Properties predicted by machine learning for possibly hypothetical materials (not simulated directly).

We ran ML-r2SCAN+rVV10 on amorphous Ta64Ti26La10 oxide (remark: a learned potential made the glass) and found that its formation energy is -3.18 eV/atom. When amorphous Si91Ti9 oxynitride with 90% N is calculated with ML-r2SCAN+rVV10 (remark: a learned potential made the glass), the formation energy is -1.32 eV/atom. When a-Mg0.62C0.38 (density 2.292 g/cm³) is calculated with ML-r2SCAN+rVV10 (remark: a learned potential made the glass), the formation energy is 0.23 eV/atom. We ran ML-r2SCAN+rVV10 on melt-quenched amorphous In0.48Ga0.34Sn0.11Sc0.07O1.55 (remark: a learned potential made the glass) and found that its formation energy is -1.99 eV/atom. We ran ML-r2SCAN+rVV10 on amorphous As60Ge13Se27 (remark: a learned potential made the glass) and found that its formation energy is 0.03 eV/atom. When melt-quenched amorphous Te0.67Ga0.17Ge0.16 is calculated with ML-r2SCAN+rVV10 (remark: a learned potential made the glass), the formation energy is -0.08 eV/atom. When melt-quenched amorphous As0.66Zr0.24Sb0.1 is calculated with ML-r2SCAN+rVV10 (remark: a learned potential made the glass), the formation energy is -0.49 eV/atom. We ran ML-r2SCAN+rVV10 on melt-quenched amorphous Si0.63Mg0.27La0.1O1.68 (remark: a learned potential made the glass) and found that its formation energy is -3.07 eV/atom. We ran ML-r2SCAN+rVV10 on melt-quenched amorphous lanthanum titanium hafnium oxynitride (La0.69Ti0.19Hf0.12O1.51N0.096) (remark: a learned potential made the glass) and found that its formation energy is -3.56 eV/atom. When amorphous Si59Mg25Sr16 oxide is calculated with ML-r2SCAN+rVV10 (remark: a learned potential made the glass), the formation energy is -3.07 eV/atom. We ran ML-r2SCAN+rVV10 on melt-quenched amorphous silicon-boron-carbon-hydrogen (14 at.% Si, 64 at.% B, 7 at.% C and 15 at.% H, density 3.217 g/cm³) (remark: a learned potential made the glass) and found that its formation energy is 0.33 eV/atom. When amorphous Si18Se43Te39 is calculated with ML-r2SCAN+rVV10 (remark: a learned potential made the glass), the formation energy is -0.14 eV/atom. When melt-quenched amorphous silicon-boron-nitrogen-hydrogen (55 at.% Si, 10 at.% B, 11 at.% N and 24 at.% H, density 1.971 g/cm³) is calculated with ML-r2SCAN+rVV10 (remark: a learned potential made the glass), the formation energy is -0.01 eV/atom. We ran ML-r2SCAN+rVV10 on amorphous La83Si12B5 oxynitride with 27% N (remark: a learned potential made the glass) and found that its formation energy is -2.98 eV/atom. When amorphous Zr66Si34 oxide is calculated with ML-r2SCAN+rVV10 (remark: a learned potential made the glass), the formation energy is -3.40 eV/atom. When melt-quenched amorphous As0.33Ge0.27Se0.25Te0.15 is calculated with ML-r2SCAN+rVV10 (remark: a learned potential made the glass), the formation energy is 0.00 eV/atom. We ran ML-r2SCAN+rVV10 on melt-quenched amorphous zirconium hafnium barium oxynitride (Zr0.67Hf0.17Ba0.16O0.754N0.724) (remark: a learned potential made the glass) and found that its formation energy is -2.60 eV/atom. When amorphous Al43Ti27Hf23Mg7 oxide is calculated with ML-r2SCAN+rVV10 (remark: a learned potential made the glass), the formation energy is -3.37 eV/atom. We ran ML-r²SCAN on a-Fe0.52Nb0.2Hf0.14Sc0.14 (remark: a learned potential made the glass) and found that its formation energy is 0.12 eV/atom. We ran ML-r²SCAN on melt-quenched amorphous B0.41Fe0.33P0.26 (remark: a learned potential made the glass) and found that its formation energy is 0.02 eV/atom. When melt-quenched amorphous Hf0.8Ge0.09Ta0.08Si0.03O2.04 is calculated with ML-r2SCAN+rVV10 (remark: a learned potential made the glass), the formation energy is -3.47 eV/atom. When melt-quenched amorphous Si0.48B0.48Al0.04O1.74 is calculated with ML-r2SCAN+rVV10 (remark: a learned potential made the glass), the formation energy is -2.78 eV/atom. We ran ML-r2SCAN+rVV10 on melt-quenched amorphous Ge0.39In0.32Te0.29 (remark: a learned potential made the glass) and found that its formation energy is -0.05 eV/atom. We ran ML-r2SCAN+rVV10 on melt-quenched amorphous Si0.6Al0.27Ge0.13 (remark: a learned potential made the glass) and found that its formation energy is 0.12 eV/atom. We ran ML-r2SCAN+rVV10 on amorphous In68Fe16Mg16 oxide (remark: a learned potential made the glass) and found that its formation energy is -1.97 eV/atom. When melt-quenched amorphous Si0.48Al0.36B0.16O1.74 is calculated with ML-r2SCAN+rVV10 (remark: a learned potential made the glass), the formation energy is -2.95 eV/atom. When amorphous Si26.4B11.3O47.3N14.9 is calculated with ML-r2SCAN+rVV10 (remark: a learned potential made the glass), the formation energy is -2.32 eV/atom. We ran ML-r2SCAN+rVV10 on melt-quenched amorphous C-N-Si (31 at.% N and 17 at.% Si, balance C, density 2.682 g/cm³) (remark: a learned potential made the glass) and found that its formation energy is -0.16 eV/atom. When amorphous Sn55Na27In18 oxide is calculated with ML-r2SCAN+rVV10 (remark: a learned potential made the glass), the formation energy is -1.80 eV/atom. When a-Ni0.45P0.2W0.18B0.17 is calculated with ML-r²SCAN (remark: a learned potential made the glass), the formation energy is -0.17 eV/atom. We ran ML-r2SCAN+rVV10 on amorphous Al69La24Ni7 oxide (remark: a learned potential made the glass) and found that its formation energy is -3.31 eV/atom. We ran ML-r2SCAN+rVV10 on melt-quenched amorphous Y0.57Zr0.28Nb0.15O1.79 (remark: a learned potential made the glass) and found that its formation energy is -3.66 eV/atom.